- LiPtGeS2 (Cmc21): ML-r2SCAN meta-GGA largest longitudinal e 0.6 C/m²
- MgAu2Br8 (I422, No. 97): ML-r2SCAN meta-GGA largest longitudinal e 0.0 C/m²
- Ni2FeTaO6 (R3, No. 146): ML-r²SCAN+U and HSE06 largest longitudinal e 1.8 C/m²
- SrLa2Se4 (I-42d, No. 122): ML-r²SCAN+rVV10 and r²SCAN largest longitudinal e 0.3 C/m²
- La4O4Se2Te (Amm2, No. 38): ML-r2SCAN meta-GGA largest longitudinal e 0.9 C/m²
- SrGa2O4 (Cmc2_1, No. 36): ML-r2SCAN meta-GGA largest longitudinal e 0.8 C/m²
- SiSe (Cmc2_1, No. 36): ML-r²SCAN+rVV10 and r²SCAN largest longitudinal e 0.3 C/m²
- NaAlCr4Se8 (F-43m): ML-r²SCAN and HSE06 largest longitudinal e 0.1 C/m²
- CuOCN (R3m, No. 160): ML-r2SCAN meta-GGA largest longitudinal e 0.2 C/m²
- LaIn3(BO3)4 (R32, No. 155): ML-r2SCAN meta-GGA largest longitudinal e 0.8 C/m²
- In2SbP (I222, No. 23): ML-r²SCAN+rVV10 and r²SCAN largest longitudinal e 0.1 C/m²
- MgAlON (Pca2_1, No. 29): ML-r2SCAN meta-GGA largest longitudinal e 1.6 C/m²